Properties predicted by machine learning for real and hypothetical materials (not simulated directly)

1. MgSe (space group R-3m), at 300 K: ML-r²SCAN κ$_{L}$ (isotopically pure) 4.0 W/(m·K)
2. rubidium pentahydrogen bis(phosphate) (space group No. 15): ML-r²SCAN average lattice thermal conductivity κ$_{L}$ at 300 K without isotope scattering (Boltzmann transport equation, r2SCAN) 0.96 W/(m·K)
3. Sr$_{3}$Ca$_{5}$ZnAsP$_{7}$ (space group No. 82), temperature: 300: ML-r²SCAN average lattice thermal conductivity κ$_{L}$ at 300 K without isotope scattering (Boltzmann transport equation, r2SCAN) 2.01 W/(m·K)
4. Cs$_{2}$HP$_{3}$O$_{9}$ (space group No. 198), temperature: 300: ML-r²SCAN average lattice thermal conductivity κ$_{L}$ at 300 K without isotope scattering (Boltzmann transport equation, r2SCAN) 0.54 W/(m·K)
5. barium nitridoborate (space group No. 19), for T = 300 K: ML-r²SCAN κ$_{L}$ (isotopically pure) 0.95 W/(m·K)
6. trigermanium tetranitride (space group No. 220), temperature: 300: ML-r²SCAN average lattice thermal conductivity κ$_{L}$ at 300 K without isotope scattering (Boltzmann transport equation, r2SCAN) 97 W/(m·K)
7. Cu2NiSnO4 (space group P2/m), at 300 K: ML-r²SCAN+U κ$_{L}$ (isotopically pure) 23.1 W/(m·K)
8. ZnMnF4 (space group P21/c), at 300 K: ML-r²SCAN+U κ$_{L}$ (isotopically pure) 5.0 W/(m·K)